Approximate values: calculated results with some random noise added.

As for the H-O pair (Hᵢ–O_F) in fluorite calcium fluoride, the transition level above valence band (+1/0) with approximate HSE06 comes out at about 1.7 eV.
Within the approximate HSE06 with spin–orbit coupling approximation, the electron barrier from the first layer into the second for the Al₀.₅₆₂₅Ga₀.₄₃₇₅P₀.₈₁₂₅Sb₀.₁₈₇₅/AlAs₀.₃₁₂₅P₀.₃₇₅Sb₀.₃₁₂₅ heterojunction, coherently strained to (001)-oriented GaAs takes the value about -0.02 eV.
If approximate HSE06 is used for C on B's site in BN (F-43m), the resulting metastable transition level below conduction band (+1/0) is 0.52 eV.
The top of the highest hop in which the guest moves that approximate r²SCAN assigns to Cu migration by the vacancy mechanism in Ti (P63/mmc, hcp, on Ti's site, paired with a vacancy of Ti) is about 0.95 eV.
Estimated migration barrier (in all three dimensions) for diffusion of interstitial Ge in gallium arsenide (GaAs) (q=+2) (approximate HSE06): about 1.07 eV.
With approximate PBE0, the binding energy (positive if they attract) (Sc_Hf(-1) + Ta_Hf(-3) → Sc_Hf–Ta_Hf(-4)) for the Ta-Sc pair (Ta_Hf–Sc_Hf) in hafnia (HfO₂) (No. 29) (remark: some electrons of Sc_Hf–Ta_Hf(-4) may be the host's own; some electrons of Ta_Hf(-3) may be the host's own) is -0.4 eV.
According to approximate r2SCAN+rVV10, the work of separation for Pbam Ti9Se2(010) on Fm-3m Ir2P(111) equals 3.1 J/m².
Approximate HSE06 | the Ge-Cl pair (Ge_Ga–Cl_O) in monoclinic gallium(III) oxide | binding energy (positive if they attract) (between neutral defects) | -0.13 eV
With exchange and correlation described by approximate r²SCAN, the transition level above valence band (-1/-2) for a substitutional Au dopant in silicon (Si) (remark: at or just beyond a band edge in HSE06) is 1.11 eV.
The table lists the approximate r²SCAN segregation energy (from the interior of Ge) for Cu as an interstitial at the interface of GaAs on Ge(001) (0.78×10¹⁴ per cm²) (remark: another sort of site lies lower) as -0.14 eV.
Entry for Te in place of Ge or Si at the interface of Si on Si0.75Ge0.25(001) (1.66×10¹⁴ per cm²) (remark: the alloy is an ordered stand-in): approximate r²SCAN energy relative to the main interface site (in place of Si, in the first atomic layer of Si0.75Ge0.25) = -0.01 eV.
For substitutional As on Ge or Si sites at the Ge/Si₀.₂₅Ge₀.₇₅(001) interface (0.79×10¹⁴ per cm²) (remark: the alloy is an ordered stand-in), the segregation energy (from the interior of Ge) expected from approximate r²SCAN is -0.06 eV.
For diffusion of O-site Cl via O vacancies in beryllium oxide (BeO) (No. 186, wurtzite, q=+1) (remark: At the highest saddle the closed shell isn't the lowest electronic state), the migration barrier (within the (0 0 1) plane) expected from approximate HSE06 is 5.6 eV.
Going by approximate r2SCAN (Ansatz, unrelaxed), the segregation energy from the bulk for the Al_Ge substitutional defect with 2 Ti, 1 Ge and 2 Si nearest neighbors at site 3 in plane 1 of Si₀.₅Ge₀.₅/a-Ti₀.₃₃(Si,Ge)0.67 interface sample 3 should be about -0.43 eV.
Within the approximate r²SCAN approximation, the transition level above valence band (+2/+1) for Ca on Al's site next to Y on Al's site in α-Al2O3 (R-3c) takes the value about 0.06 eV.
For the transition level below conduction band (+2/+1) for a vacancy of Hf next to interstitial H in HfO2 (Pca21) (remark: the host may rearrange around v_Hf–H_i(+2); a lower state of v_Hf–H_i(+2) may be missing; the host may rearrange around v_Hf–H_i(+1)), the approximate HSE06 value is about 5.41 eV.
